Values estimated by a neural network for known or invented materials.

With ML-r²SCAN+D3, we obtain for amorphous Ge34Si24Ga18Te24 (remark: a learned potential made the glass) a ΔEf of -0.1 eV atom⁻¹.
Calculations on a-GeSbS (atomic ratio Ge:Sb:S = 47:8:45) with ML-r²SCAN+D3 (remark: a learned potential made the glass) yield a ΔEf of -0.1 eV atom⁻¹.
Calculations on a-GeSiS (atomic ratio Ge:Si:S = 30:8:62) with ML-r²SCAN+D3 (remark: a learned potential made the glass) yield a ΔEf of -0.3 eV atom⁻¹.
Calculations on amorphous Si90Al10 oxynitride with 26% N with ML-r2SCAN meta-GGA (remark: a learned potential made the glass) yield a ΔEf of -2.3 eV atom⁻¹.
With ML-r²SCAN+D3, we obtain for a-SiSbSe (atomic ratio Si:Sb:Se = 20:76:4) (remark: a learned potential made the glass) a ΔEf of 0.0 eV atom⁻¹.
Calculations on a-Si17.2Y10.6Al8.8O63.4 with ML-r2SCAN meta-GGA (remark: a learned potential made the glass) yield a ΔEf of -3.2 eV atom⁻¹.
With ML-r2SCAN meta-GGA, we obtain for a-Si16Ta14.8O69.1 (remark: a learned potential made the glass) a ΔEf of -2.9 eV atom⁻¹.
With ML-r2SCAN meta-GGA, we obtain for a-Al27Mg16.5Sr2.3O44.5N9.8 (remark: a learned potential made the glass) a ΔEf of -2.6 eV atom⁻¹.
Calculations on a-GeSiSb (atomic ratio Ge:Si:Sb = 44:39:17) with ML-r²SCAN+D3 (remark: a learned potential made the glass) yield a ΔEf of -0.2 eV atom⁻¹.
Calculations on amorphous Ge26As3Sb7S54Te10 with ML-r²SCAN+D3 (remark: a learned potential made the glass) yield a ΔEf of -0.2 eV atom⁻¹.
Calculations on a-Ga17.5La10.6Ti9.9O62 with ML-r2SCAN meta-GGA (remark: a learned potential made the glass) yield a ΔEf of -2.9 eV atom⁻¹.
Calculations on amorphous Al72As28 oxide with ML-r2SCAN meta-GGA (remark: a learned potential made the glass) yield a ΔEf of -2.8 eV atom⁻¹.
Calculations on a-Si16.9Sr11.6Y11.6O53.9N6 with ML-r2SCAN meta-GGA (remark: a learned potential made the glass) yield a ΔEf of -3.1 eV atom⁻¹.
Calculations on a-Si28.7Ta4.8Mg3.7O42.1N20.7 with ML-r2SCAN meta-GGA (remark: a learned potential made the glass) yield a ΔEf of -2.2 eV atom⁻¹.
Calculations on amorphous Y38Al34Si20Ta8 oxide with ML-r2SCAN meta-GGA (remark: a learned potential made the glass) yield a ΔEf of -3.3 eV atom⁻¹.
Calculations on a-Si15.5Y14Al7.4O63.1 with ML-r2SCAN meta-GGA (remark: a learned potential made the glass) yield a ΔEf of -3.3 eV atom⁻¹.
Calculations on amorphous Ge58Se42 with ML-r²SCAN+D3 (remark: a learned potential made the glass) yield a ΔEf of -0.1 eV atom⁻¹.
With ML-r2SCAN meta-GGA, we obtain for a-La23.8Si15.9O45.8N14.5 (remark: a learned potential made the glass) a ΔEf of -2.9 eV atom⁻¹.
Calculations on a-Al42.3O46.2N11.5 with ML-r2SCAN meta-GGA (remark: a learned potential made the glass) yield a ΔEf of -2.7 eV atom⁻¹.
Calculations on amorphous Al79Mg14Si7 oxide with ML-r2SCAN meta-GGA (remark: a learned potential made the glass) yield a ΔEf of -3.1 eV atom⁻¹.
Calculations on amorphous Si98Ta2 oxide with ML-r2SCAN meta-GGA (remark: a learned potential made the glass) yield a ΔEf of -2.9 eV atom⁻¹.
Calculations on a-Mg23Si13.8Al5O58.2 with ML-r2SCAN meta-GGA (remark: a learned potential made the glass) yield a ΔEf of -2.9 eV atom⁻¹.
With ML-r2SCAN meta-GGA, we obtain for a-Ga16.5Ta13.6Y6.6O52.5N10.8 (remark: a learned potential made the glass) a ΔEf of -2.5 eV atom⁻¹.
With ML-r2SCAN meta-GGA, we obtain for amorphous Ta44Al29La27 oxide (remark: a learned potential made the glass) a ΔEf of -3.2 eV atom⁻¹.
Calculations on amorphous Si54Y25Ta21 oxide with ML-r2SCAN meta-GGA (remark: a learned potential made the glass) yield a ΔEf of -3.1 eV atom⁻¹.
With ML-r²SCAN+D3, we obtain for amorphous As68Te32 (remark: a learned potential made the glass) a ΔEf of 0.1 eV atom⁻¹.
Calculations on a-Mg20.6Al15.8Si6.4O57.2 with ML-r2SCAN meta-GGA (remark: a learned potential made the glass) yield a ΔEf of -3.0 eV atom⁻¹.
With ML-r²SCAN+D3, we obtain for a-GeSe (atomic ratio Ge:Se = 33:67) (remark: a learned potential made the glass) a ΔEf of -0.2 eV atom⁻¹.
Calculations on a-Si22.1Sc12Ba3.4O56.2N6.2 with ML-r2SCAN meta-GGA (remark: a learned potential made the glass) yield a ΔEf of -3.0 eV atom⁻¹.
Calculations on a-GeTeSe (atomic ratio Ge:Te:Se = 28:50:22) with ML-r²SCAN+D3 (remark: a learned potential made the glass) yield a ΔEf of 0.0 eV atom⁻¹.
With ML-r²SCAN+D3, we obtain for a-GeSbSeS (atomic ratio Ge:Sb:Se:S = 39:9:6:46) (remark: a learned potential made the glass) a ΔEf of -0.2 eV atom⁻¹.
Calculations on amorphous Al51Y49 oxynitride with 9% N with ML-r2SCAN meta-GGA (remark: a learned potential made the glass) yield a ΔEf of -3.2 eV atom⁻¹.